RbMn(CO3)2 [P-1] by ML-r²SCAN+U -> average electron effective mass 9.7 m_0
Ba₄Sb₂Te [I4̄2d, no. 122] by ML-r²SCAN+rVV10 -> average electron effective mass 0.68 m_0
ScVWO7 [P21/c] by ML-DFT-r2SCAN -> average electron effective mass 2.44 m_0
Ag₃Fe₃Ca₂BaF₁₈ [I4/mmm, no. 139] by ML-r²SCAN+U -> average electron effective mass 27.3 m_0
ZnAg₂PS₄ [I4̄, no. 82] by ML-DFT-r2SCAN -> average electron effective mass 0.77 m_0
HfInRbO₄ [P2₁/m, no. 11] by ML-DFT-r2SCAN -> average electron effective mass 0.47 m_0
ZnAg₂H₇C₇Se₂Br₃ [P1̄, no. 2] by ML-r²SCAN+rVV10 -> average electron effective mass 1.82 m_0
NbSc₇Cs₂₇Sb₁₇ [P3̄, no. 147] by ML-r²SCAN+rVV10 -> average electron effective mass 2.8 m_0
Ba3CaP2N6 [P-3m1] by ML-DFT-r2SCAN -> average electron effective mass 0.52 m_0
HgLi₂SiTe₃S [Cm, no. 8] by ML-r²SCAN+rVV10 -> average electron effective mass 0.34 m_0
Al₂Sr₂BaN₄ [P6₃mc, no. 186] by ML-DFT-r2SCAN -> average electron effective mass 0.41 m_0
Cd₅O₈ [P1, no. 1] by ML-r²SCAN+U -> average electron effective mass 0.94 m_0